Rough figures, taken from calculations and perturbed at random.

Note that the approximate r2SCAN meta-GGA solute-vacancy binding energy (positive if they attract) for Mo-vacancy-assisted migration of Mo-site Cu in cubic Mo (Im$\bar{3}$m, cubic, bcc) is 0.19 eV.
[approximate r2SCAN meta-GGA] The solute-vacancy binding energy (positive if they attract) for Mn migration by the vacancy mechanism in Pt (Fm-3m, fcc, on Pt's site, paired with a vacancy of Pt) (remark: In r2SCAN the guest polarises the host, so that the supercell has 16 Bohr magnetons at the lowest form, and 8 at the saddle) is about 0.08 eV.
Estimated solute-vacancy binding energy (positive if they attract) for Ta-vacancy-assisted migration of Ta-site Ni in cubic Ta (Im$\bar{3}$m, cubic, bcc) (approximate r2SCAN meta-GGA): 0.38 eV.
For Ti-vacancy-assisted migration of Ti-site Zr in hexagonal Ti (P6$_3$/mmc, hexagonal, hcp), the approximate r2SCAN meta-GGA solute-vacancy binding energy (positive if they attract) is 0.15 eV.
The approximate r2SCAN meta-GGA result for the solute-vacancy binding energy (positive if they attract) of Nb-vacancy-assisted migration of Nb-site In in cubic Nb (Im$\bar{3}$m, cubic, bcc) is about 0.3 eV.
If you need the solute-vacancy binding energy (positive if they attract) for Ir-vacancy-assisted migration of Ir-site Pt in cubic Ir (Fm$\bar{3}$m, cubic, fcc), approximate r2SCAN meta-GGA gives 0.12 eV.
